compound	symmetry	case	method	formation energy E$_f$ [eV]
zinc tin trioxide	R$\bar{3}$, No. 148	neutral V$_{O}$ center, O-rich limit	ML-HSE06	3.99